Machine-learning estimates, not calculations

{"compound": "film of P4/mmm FeNi (100) on C2/m cobalt monogermanide (110)", "method": "ML-r²SCAN+rVV10", "interface separation energy [J/m²]": 3.84}
{"compound": "P4/nmm BaHI(001) on P63/mmc MoSe2(0001)", "method": "ML-r²SCAN+rVV10", "interface separation energy [J/m²]": 0.19}
{"compound": "Immm CsS(011) on Pnnm FeAs2(001)", "method": "ML-r²SCAN+rVV10", "interface separation energy [J/m²]": 0.78}
{"compound": "film of R3̄m antimony (0001) on R3̄c lanthanum aluminate (011̄2)", "method": "ML-r²SCAN+rVV10", "remark": "this method failed a lab check: work of separation", "interface separation energy [J/m²]": 0.65}
{"compound": "film of Fm3̄m thorium mononitride (100) on Pm3̄m thallium bromide (110)", "method": "ML-r²SCAN+rVV10", "remark": "this method failed a lab check: work of separation", "interface separation energy [J/m²]": 0.98}
{"compound": "Im-3m Mo(110) on Pm-3m TiTc(110)", "method": "ML-r²SCAN+rVV10", "interface separation energy [J/m²]": 6.39}
{"compound": "film of P6₃/mmc vanadium aluminum carbide (0001) on P2₁/c molybdenum dioxide (100)", "method": "ML-r²SCAN+rVV10", "interface separation energy [J/m²]": 3.75}
{"compound": "film of Fm3̄m hafnium dodecaboride (111) on P6₃/mmc beryllium (0001)", "method": "ML-r²SCAN+rVV10", "interface separation energy [J/m²]": 4.2}
{"compound": "film of I4₁md tantalum arsenide (001) on Fm3̄m lanthanum (100)", "method": "ML-r²SCAN+rVV10", "interface separation energy [J/m²]": 3.37}
{"compound": "film of Im3̄m niobium (110) on Fm3̄m ceria (110)", "method": "ML-r²SCAN+rVV10", "remark": "this method failed a lab check: work of separation", "interface separation energy [J/m²]": 2.72}
{"compound": "film of P2₁/m PbTi₃O₇ (100) on I4/mmm RbAgO (110)", "method": "ML-r²SCAN+rVV10", "interface separation energy [J/m²]": 0.81}
{"compound": "film of Fd3̄m zinc rhodium oxide (100) on I4/mmm Ba₃In₂O₆ (001)", "method": "ML-r²SCAN+rVV10", "interface separation energy [J/m²]": 1.83}
{"compound": "film of Pm3̄m TiRe (111) on Pm3̄m TiRu (111)", "method": "ML-r²SCAN+rVV10", "interface separation energy [J/m²]": 7.26}
{"compound": "polar orthorhombic hafnia-type zirconia (210) covered by aluminum (001)", "method": "ML-r²SCAN+rVV10", "remark": "this method failed a lab check: a work of adhesion's change between two substrates", "work of interfacial separation per unit area [J/m²]": 1.24}
{"compound": "Fm-3m LaN(100) on Fm-3m LiBr(100)", "method": "ML-r²SCAN+rVV10", "interface separation energy [J/m²]": 0.68}
{"compound": "Cmc21 WP2(021) on I4/mmm HfH2(112)", "method": "ML-r²SCAN+rVV10", "interface separation energy [J/m²]": 2.75}
{"compound": "Pnma PtGe(001) on P4/nmm SmSF(001)", "method": "ML-r²SCAN+rVV10", "remark": "this method failed a lab check: work of separation", "interface separation energy [J/m²]": 0.89}
{"compound": "Fm-3m Cu(100) on P4/mbm RbAlF4(111)", "method": "ML-r²SCAN+rVV10", "remark": "this method failed a lab check: work of separation", "interface separation energy [J/m²]": 0.44}
{"compound": "film of Pa3̄ palladium diarsenide (110) on P4₂/mnm germanium dioxide (110)", "method": "ML-r²SCAN+rVV10", "remark": "this method failed a lab check: work of separation", "interface separation energy [J/m²]": 0.9}
{"compound": "film of Pm3̄m MgAg (110) on Im3̄m tungsten (110)", "method": "ML-r²SCAN+rVV10", "interface separation energy [J/m²]": 3.12}
{"compound": "film of Cmc2₁ Bi₂GeO₅ (110) on Fm3̄m potassium hydride (100)", "method": "ML-r²SCAN+rVV10", "interface separation energy [J/m²]": 0.57}
{"compound": "film of I4/mmm Y₂BiO₂ (001) on Pnma molybdenum trioxide (100)", "method": "ML-r²SCAN+rVV10", "remark": "this method failed a lab check: work of separation", "interface separation energy [J/m²]": 3.39}
{"compound": "film of Pm3̄m TiRe (111) on Pm3̄m YAg (111)", "method": "ML-r²SCAN+rVV10", "interface separation energy [J/m²]": 3.48}
{"compound": "film of Fm3̄m hafnium nitride (100) on I4/mmm barium orthoplumbate (001)", "method": "ML-r²SCAN+rVV10", "remark": "this method failed a lab check: work of separation", "interface separation energy [J/m²]": 3.19}